Surrogate-model predictions

{"formula": "Cmcm YGe(010) on P63/mmc V2AlC(0001)", "xc": "ML-predicted r²SCAN+rVV10", "work of interfacial separation [J/m2]": 3.65}
{"formula": "CuAl2(110) [I4/mcm]/BeO(11-20) [P63mc] interface", "xc": "ML-predicted r²SCAN+rVV10", "remark": "this method failed a lab check: work of separation", "work of interfacial separation [J/m2]": 0.65}
{"formula": "PdCoO2(01-12) [R-3m]/Ni3Se2(10-11) [R32] interface", "xc": "ML-predicted r²SCAN+rVV10", "work of interfacial separation [J/m2]": 1.46}
{"formula": "CuSe2(001) [Pnnm]/Cu3Ge(001) [Pmmn] interface", "xc": "ML-predicted r²SCAN+rVV10", "work of interfacial separation [J/m2]": 1.35}
{"formula": "NdTe(100) [Fm-3m]/CaUO4(01-12) [R-3m] interface", "xc": "ML-predicted r²SCAN+rVV10", "remark": "this method failed a lab check: work of separation", "work of interfacial separation [J/m2]": 1.34}
{"formula": "MnAs(10-10) [P63/mmc]/Al(100) [Fm-3m] interface", "xc": "ML-predicted r²SCAN+rVV10", "work of interfacial separation [J/m2]": 1.55}
{"formula": "TiIr3(100) [Pm-3m]/IrP3(110) [Im-3] interface", "xc": "ML-predicted r²SCAN+rVV10", "remark": "this method failed a lab check: work of separation", "work of interfacial separation [J/m2]": 4.35}
{"formula": "Fm-3m YH2(110) on P4/mbm Nb3B2(110)", "xc": "ML-predicted r²SCAN+rVV10", "work of interfacial separation [J/m2]": 2.49}